At the ML-r²SCAN level, Lu5Si3 on Si(110), with segregated Pt shows an interface energy of 0.04 J/m².
At the ML-r²SCAN level, the interface between LaSi2 and AlN(000-1) shows an interface energy of 1.42 J/m².
At the ML-r²SCAN level, the interface between RhGa and InAs(110) shows an interface energy of 0.90 J/m².
At the ML-r²SCAN level, the interface between Cd and BAs(001) shows an interface energy of 0.48 J/m².
According to ML-r²SCAN, YH2 on β-Ga2O3(100) has an interface energy of -3.72 J/m².
At the ML-r²SCAN level, the interface between Nb4N5 and 6H-SiC(0001) shows an interface energy of 0.71 J/m².
At the ML-r²SCAN level, the interface between Zr3In and AlP(110) shows an interface energy of -0.02 J/m².
According to ML-r²SCAN, the interface between TiAl3 and β-Ga2O3(010) has an interface energy of -1.24 J/m².
At the ML-r²SCAN level, the interface between Y and c-BN(001) shows an interface energy of 0.93 J/m².
At the ML-r²SCAN level, the interface between Gd and Ga2AsSb(110) shows an interface energy of -3.16 J/m².
According to ML-r²SCAN, the interface between YAs and CdTe(110) has an interface energy of 0.12 J/m².
According to ML-r²SCAN, the interface between PdGa and AlN(0001) has an interface energy of 2.05 J/m².
At the ML-r²SCAN level, ScPt on AlP(001) shows an interface energy of 0.47 J/m².
According to ML-r²SCAN, the interface between ScGa3 and GaN(000-1) has an interface energy of 0.41 J/m².
At the ML-r²SCAN level, the interface between Ca2N and Si(111) shows an interface energy of -0.04 J/m².
According to ML-r²SCAN, the interface between MoIr and ZnO(0001) has an interface energy of 2.13 J/m².
At the ML-r²SCAN level, VZn3 on GaSb(001) shows an interface energy of 0.91 J/m².
At the ML-r²SCAN level, the interface between Nb4N5 and InAlAs2(001) shows an interface energy of 1.43 J/m².
According to ML-r²SCAN, the interface between Pt and InAlAs2(001) has an interface energy of -1.08 J/m².
At the ML-r²SCAN level, the interface between MoP and AlGaSb2(001) shows an interface energy of 1.20 J/m².
At the ML-r²SCAN level, Nb3Pt on ZnSe(110) shows an interface energy of 0.94 J/m².
According to ML-r²SCAN, the interface between TiSi2 and ZnO(0001) has an interface energy of -1.66 J/m².
At the ML-r²SCAN level, the interface between CaAg and SiGe(100) shows an interface energy of -0.31 J/m².
According to ML-r²SCAN, Zr2Rh on InAlAs2(110) has an interface energy of -0.11 J/m².
According to ML-r²SCAN, RuO2 on Si(001), with segregated In has an interface energy of -3.65 J/m².
At the ML-r²SCAN level, the interface between V2Ga5 and AlGaAs2(110) shows an interface energy of 1.14 J/m².
According to ML-r²SCAN, the interface between MoAl5 and InP(100) has an interface energy of 0.92 J/m².
At the ML-r²SCAN level, the interface between Mo3Si and 6H-SiC(0001) shows an interface energy of 2.26 J/m².
At the ML-r²SCAN level, the interface between PtCoO2 and GaP(100) shows an interface energy of -1.61 J/m².
According to ML-r²SCAN, the interface between BePd and c-BN(110) has an interface energy of 3.60 J/m².
According to ML-r²SCAN, the interface between Y and AlGaN2(10-10) has an interface energy of -2.28 J/m².
According to ML-r²SCAN, PtTe2 on 6H-SiC(0001) has an interface energy of 1.05 J/m².